Predictions of a model fitted to DFT for materials that may not exist (not first-principles results).

glassy B0.56Hf0.44O1.008N0.474 by ML-r2SCAN+rVV10 (remark: a learned potential made the glass) => formation energy relative to the pure elements -2.45 eV/atom
crystalline PdGaN2–a-Al2O3 interface by ML-r2SCAN (remark: a learned potential made the glass; this method failed a lab check) => EWF 4.32 eV
glassy Si0.55Ti0.45O1.15N0.567 by an ML model of a learned potential => mass density (ρ) 3.29 g/cm3
BaBr2F8 [I-4], neutral Br vacancy, Br-rich by ML-r2SCAN => formation energy 2.53 eV
Cl3HgNa [Pnma], at 300 kelvin by ML-r2SCAN+rVV10 => lattice thermal conductivity κ_l in the absence of isotopic disorder 0.61 W m-1 K-1
YGaO3 [Cmc21], (010) surface by ML-r2SCAN+rVV10 => ionization potential 7.07 eV
MoNa3Nb3O12 [R-3] by ML-HSE06 => predicted bandgap energy 4.32 eV
CsGeI3(11-20)/TlBr(110) junction by ML-r2SCAN+rVV10 (remark: this method failed a lab check) => work of separation W_sep 0.24 J m⁻²
bcc Ta, dilute-limit Fe incorporation by ML-r2SCAN => dissolution energy from the elemental solute 0.37 eV
(10-10) Bi2Se5Sr2 surface [P-3m1] by ML-r2SCAN+rVV10 => surface energy 0.59 J m⁻²
CaO8Os2Sr [R-3] by ML-r2SCAN (remark: without LO-TO splitting) => ω_max(Γ) 876 cm-1
Ni(111) on YAlO3(010) (orthorhombic perovskite structure) by ML-r2SCAN+rVV10 with HSE06 band edges => φ_Bn 4.12 eV